ML-r²SCAN+rVV10 predicts that TiN (001) deposited on SrMoO4 (112) (remark: this method failed a lab check) has a work of separation of 0.9 J/m². ML-r²SCAN+rVV10 with HSE06 band edges predicts that I41/amd YSi2(001) on Fm-3m Mg2Sn(111) (remark: this method failed a lab check) has an electron barrier of 0.2 eV. ML-HSE06 + spin-orbit coupling gives CPb [P63mc, no. 186] a mean electron effective mass of 0.17 m_e. ML-HSE06 predicts that RuSb3 [Pmmn, no. 59] has a predicted band gap of 0.0 eV. ML-r²SCAN with hybrid band edges predicts that a-Be0.6Hf0.4O1.4/InP (remark: a learned potential made the glass; this method failed a lab check) has an electron barrier of 3.2 eV. ML-r²SCAN+rVV10 predicts that CuAu (101) deposited on Ti-terminated Ti3AlC2 (0001) (remark: this method failed a lab check) has a work of separation of 4.2 J/m². ML-r2SCAN predicts that Bi4Ir2Ru2Zr3 [R32, no. 155] (remark: without LO-TO splitting) has a highest zone-center phonon frequency of 207 cm-1. ML-r2SCAN predicts that the (001) surface of Ti3VCo2 [P4/mmm] has a surface energy of 2.2 J/m2. ML-r²SCAN with HSE06 band edges predicts that MnAs on 6H-SiC(000-1) (remark: this method failed a lab check) has an electron barrier of 1.3 eV. ML-HSE06 + spin-orbit coupling predicts that a Si0.125Ge0.8125Sn0.0625/Al0.25Ga0.75As0.625P0.375 heterostructure on a (110) GaAs substrate (remark: this method failed a lab check) has an electron barrier from the first layer into the second of 0.3 eV. ML-r²SCAN with hybrid band edges predicts that amorphous In0.7Ta0.3O1.8 on Si (remark: a learned potential made the glass; this method failed a lab check) has an electron barrier of -0.6 eV. ML-r2SCAN predicts that the a-ZrO2–largely disordered Zr3Hf interface (remark: a learned potential made the glass; this method failed a lab check) has an effective work function of 3.6 eV. ML-r2SCAN gives HfMo3O15Pb2(110) surface [P42/mbc, no. 135] a surface energy of 0.5 J/m2. ML-r²SCAN and HSE06 gives Ba2F11I11Y6 [P-1, no. 2] an electronic permittivity of 3.4. ML-r²SCAN+rVV10 gives B10Br8H8 [P-1, no. 2] a hole mass of 5 m_e. an ML model of the study of adsorption in HSE06+D4 (starting from r²SCAN's structures) predicts that pyrite-type IrO2(111) surface has an adsorption energy of H by HSE06+D4 of -1.3 eV.